compound, symmetry, case, functional, remark, result
LiCuIn2S4, I-4, -, ML-DFT (r2SCAN), -, CBM effective mass 0.21 m_e
As7Te93 glass, -, -, ML-r2SCAN+rVV10, a learned potential made the glass, dens. 5.7 g/cc
Ti2NbTc3, "Cmmm, orthorhombic", -, ML-DFT (r2SCAN), -, bulk elastic modulus 228 GPa
PbHgS3, I4/m, -, ML-hybrid DFT (HSE06), -, estimated band-gap energy 1.0 eV
Cs3Nb2In3O11, "P21/c, monoclinic", -, ML-hybrid DFT (HSE06), -, estimated band-gap energy 4.2 eV
Sr2TiTa2TeO12, "P3, trigonal", -, ML-hybrid DFT (HSE06), -, high-frequency dielectric constant 3.6
KNbAs2, "R-3m, rhombohedral", -, ML-DFT (r2SCAN), -, shear modulus G 31 GPa
MgNiCd2(010), "Cmcm, orthorhombic", -, ML-RPBE, -, Ead of N using RPBE 0.8 eV
(CaO)0.53(SnO2)0.47 glass, -, -, ML-r2SCAN+rVV10, a learned potential made the glass, Young's modulus 94 GPa
Ra7PbTi6O20, "Cm, monoclinic", -, ML-DFT (r2SCAN), -, formation energy from the elements -3.2 eV/atom
"GaSb–In0.875Al0.125As0.375P0.625 heterointerface, coherently strained to (001)-oriented GaAs0.25Sb0.75", -, -, ML-HSE06+SOC, this method failed a lab check, valence band lineup (GaSb measured from In0.875Al0.125As0.375P0.625) 0.9 eV
"largely disordered Pt3Sb/a-ZrO2 stack, with 2 interfacial O atoms per nm²", -, -, ML-DFT (r2SCAN), a learned potential made the glass, work of separation W_sep without relaxation 1.7 J/m2
InMnTiO4, "Cmcm, orthorhombic", -, ML-r2SCAN+U, -, bulk elastic modulus 105 GPa
a-Lu0.7Si0.3O1.65/4H-SiC, -, -, ML-r2SCAN with hybrid band edges, a learned potential made the glass; this method failed a lab check, conduction band lineup (Lu0.7Si0.3O1.65 measured from 4H-SiC) 1.0 eV
K2SrZr2Se6, "C2/m, monoclinic", -, ML-r2SCAN+rVV10, -, hole mass 0.6 m_e
film of LiBr(110) (Fm-3m) on YFeO3(001) (Pnma), -, -, ML-r2SCAN+rVV10 with HSE06 band edges, -, valence band lineup (LiBr measured from YFeO3) -0.4 eV
amorphous In41Sb34Hf25 oxide, -, -, ML-DFT (r2SCAN), a learned potential made the glass, static relative permittivity εr 16
(Ta2O5)0.67(Al2O3)0.33 glass, -, -, ML-r2SCAN+rVV10, a learned potential made the glass, Young's modulus 98 GPa
BaZr6O13(111), "P-1, triclinic", from the bulk band edges, ML-hybrid DFT (HSE06), -, E_vac − E_VBM 7.4 eV
Pd3ZnAl4, Im-3m, -, ML-r2SCAN+rVV10, -, estimated band-gap energy 0.0 eV
AgAuP3(010), "C2/m, monoclinic", from the bulk band edges, ML-hybrid DFT (HSE06), -, E_vac − E_VBM 5.0 eV
Cs3AsSe3, "R3m, rhombohedral", -, ML-r2SCAN and r2SCAN+rVV10, -, static dielectric constant ε0 7
"PbSnO3–LaScO3 heterointerface, coherently strained to (001)-oriented KNbO3", -, -, an ML model of a dielectric-dependent hybrid+SOC, this method failed a lab check, valence band lineup (PbSnO3 measured from LaScO3) 0.5 eV
Rh5Sn7, "I4mm, tetragonal", -, ML-DFT (r2SCAN), -, shear modulus G 56 GPa
Dy2Sn2Ga, "P4mm, tetragonal", -, ML-DFT (r2SCAN), -, formation energy from the elements -0.7 eV/atom
LuBiPb3Se2S4, P21, "neutral Pb vacancy, Pb-rich", ML-r2SCAN+rVV10, -, E_f 2.7 eV
Zr2Si(211) (I4/mcm)/SiO2(100) (I-42d), -, -, ML-r2SCAN+rVV10 with HSE06 band edges, this method failed a lab check, n-type barrier height 2.7 eV
zirconium molybdate, "C2/m, monoclinic", "native Zr interstitial, in the growth that favours it most", ML-r2SCAN+rVV10 with HSE06 band edges, further charges may be stable, midgap formation energy 0.3 eV
YIrIn, "Pnma, orthorhombic", "neutral Ir vacancy, Ir-rich", ML-DFT (r2SCAN), -, E_f 1.5 eV
PtSn(10-11) (P63/mmc)/BeO(11-20) (P63mc), -, -, ML-r2SCAN+rVV10 with HSE06 band edges, this method failed a lab check, n-type barrier height 5.2 eV
ErAuAl, "Pnma, orthorhombic", -, ML-hybrid DFT (HSE06), 4f levels left out, estimated band-gap energy 0.0 eV
Ag, Fm-3m, dilute Hf solute, ML-DFT (r2SCAN), -, impurity solution energy relative to its pure element 0.5 eV